Surrogate-model predictions for real and hypothetical materials (not first-principles results):

Zn₀.₈₁₂₅Cd₀.₁₈₇₅S₀.₁₈₇₅Se₀.₈₁₂₅/In₀.₁₈₇₅Al₀.₅₆₂₅Ga₀.₂₅As interface on GaAs(110) by ML-HSE06+SOC (remark: this method failed a lab check) -> conduction band offset ΔEc (positive if lower in the first layer) 0.4 eV
ML PtTe₂ contacted by TiSe₂ by ML-r²SCAN+rVV10 -> unrelaxed separation energy per unit area 0.3 J/m2
diamond (100)–Ru interface by ML-r²SCAN with HSE06 band edges (remark: this method failed a lab check) -> barrier height ΦBn 4.4 eV
Al₂Ge₅Te₇Se(101) slab [I4̄] by ML-r²SCAN+rVV10 -> surface energy σ 0.4 J/m2
β-Ga₂O₃ (001)–PdZn interface by ML-DFT (r2SCAN) -> interfacial energy per unit area (γ_int) 1.6 J/m2
V2WO6 [P321], neutral O vacancy, O-rich by ML-r²SCAN+U -> defect formation energy 5.3 eV
Dy₂TeS₂ [Pnma] by ML-r²SCAN+rVV10 -> average lattice thermal conductivity κL at 300 K without isotope scattering (Boltzmann transport equation, r2SCAN) 2.3 W/mK
Ga₀.₅In₀.₅As/In₀.₄₃₇₅Al₀.₄₃₇₅Ga₀.₁₂₅As₀.₁₈₇₅P₀.₈₁₂₅ interface on In₀.₂₅Ga₀.₇₅As(001) by ML-HSE06+SOC (remark: this method failed a lab check) -> valence band offset ΔEv (positive if lower in the second layer) 0.6 eV
SrGeTe₂ [R3m] by ML-r²SCAN+rVV10 -> average lattice thermal conductivity κL at 300 K without isotope scattering (Boltzmann transport equation, r2SCAN) 1.3 W/mK
RbRaBiTeO6 [R-3m] by ML-DFT (PBEsol) -> shear modulus G 60 GPa
Ni₇BeC₃₂O₃₂ [R3], substitutional magnesium on the beryllium site (Mg_Be) by ML-DD-RSH-CAM (remark: further charges may be stable) -> (0/−) charge transition level above the VBM 3.9 eV
selenium diiodide [I4₁/amd] by ML-r²SCAN+rVV10 -> heat of formation 0.1 eV per atom